Predictions of a model fitted to DFT for materials that may not exist (not first-principles results)

Calculations on K2Po5 (space group C2/m) with ML-r2SCAN+rVV10 yield an interband ε2 (0.75 eV) of 10.
With ML-r2SCAN meta-GGA, we obtain for Nb2NiB (space group P21/m) an interband ε2 (0.75 eV) of 51.
With ML-r2SCAN meta-GGA, we obtain for RuMn6Rh (space group P4/mmm) an interband ε2 (0.75 eV) of 30.
With ML-r2SCAN meta-GGA, we obtain for Y9In3Co5Os3Pd12 (space group P3m1) an interband ε2 (0.75 eV) of 52.
With ML-r2SCAN meta-GGA, we obtain for CoAs2 (space group P6/mmm) an interband ε2 (0.75 eV) of 9.
Calculations on Ag4Ru3Cu (space group I4/mmm) with ML-r2SCAN meta-GGA yield an interband ε2 (0.75 eV) of 60.
With ML-r2SCAN meta-GGA, we obtain for V2Rh3Ir3 (space group Amm2) an interband ε2 (0.75 eV) of 43.
Calculations on Mn2Pd3Pb (space group Pmmm) with ML-r2SCAN meta-GGA yield an interband ε2 (0.75 eV) of 44.
Calculations on CaTa6BiRuAu5 (space group Fmmm) with ML-r2SCAN meta-GGA yield an interband ε2 (0.75 eV) of 41.
Calculations on ordered Hf2Sc2Ta3Nb3Si2.5Ge2.5 (space group P3m1) with ML-r2SCAN meta-GGA yield an interband ε2 (0.75 eV) of 38.
Calculations on Mn3Fe24Bi4Pd (space group C2/m) with ML-r2SCAN meta-GGA yield an interband ε2 (0.75 eV) of 52.
With ML-r2SCAN meta-GGA, we obtain for Ti3Ag3Au (space group R-3) an interband ε2 (0.75 eV) of 49.
Calculations on Ca2CrIrO6 (space group Fm-3m) with ML-r2SCAN meta-GGA yield an interband ε2 (0.75 eV) of 2.0.
Calculations on Zr4PdBi2 (space group I4/mcm) with ML-r2SCAN meta-GGA yield an interband ε2 (0.75 eV) of 38.
Calculations on Ta5Mn2Co2Si6 (space group P-6m2) with ML-r2SCAN meta-GGA yield an interband ε2 (0.75 eV) of 42.
With ML-r2SCAN meta-GGA, we obtain for Sc2SeMg (space group P4/mmm) an interband ε2 (0.75 eV) of 27.
Calculations on CaCuGe3 (space group I4mm) with ML-r2SCAN meta-GGA yield an interband ε2 (0.75 eV) of 33.
Calculations on Hf3Zr5C3S5 (space group C2/m) with ML-r2SCAN meta-GGA yield an interband ε2 (0.75 eV) of 37.
Calculations on HfTiAl2Au (space group Amm2) with ML-r2SCAN meta-GGA yield an interband ε2 (0.75 eV) of 41.
Calculations on YInAu4Ca2 (space group R-3m) with ML-r2SCAN meta-GGA yield an interband ε2 (0.75 eV) of 65.
With ML-r2SCAN meta-GGA, we obtain for Sr4Cu3Zn (space group Pmm2) an interband ε2 (0.75 eV) of 40.
With ML-r2SCAN meta-GGA, we obtain for SrIrO3 (space group Pm) an interband ε2 (0.75 eV) of 4.3.
With ML-r2SCAN meta-GGA, we obtain for NbV2B6 (space group P6/mmm) an interband ε2 (0.75 eV) of 50.
With ML-r2SCAN meta-GGA, we obtain for Mn9Si4Ni9Ir2 (space group P-1) an interband ε2 (0.75 eV) of 47.
With ML-r2SCAN+rVV10, we obtain for In2Sb (space group I4/mmm) an interband ε2 (0.75 eV) of 52.
With ML-r2SCAN meta-GGA, we obtain for ScZrIr (space group R3m) an interband ε2 (0.75 eV) of 28.
Calculations on ordered Hf1.5Ti0.5Pt (space group Fd-3m) with ML-r2SCAN meta-GGA yield an interband ε2 (0.75 eV) of 51.
With ML-r2SCAN meta-GGA, we obtain for PtAg2Ga8 (space group C2/m) an interband ε2 (0.75 eV) of 79.
Calculations on Zr2Ag2Mo3 (space group Cmcm) with ML-r2SCAN meta-GGA yield an interband ε2 (0.75 eV) of 55.
Calculations on TbNi2P2 (space group I4/mmm) with ML-r2SCAN+rVV10 yield an interband ε2 (0.75 eV) of 28.
With ML-r2SCAN meta-GGA, we obtain for Hf3Mo2Cu (space group P4/mmm) an interband ε2 (0.75 eV) of 62.
Calculations on Ta6Zn4NiAu (space group P4/mmm) with ML-r2SCAN meta-GGA yield an interband ε2 (0.75 eV) of 50.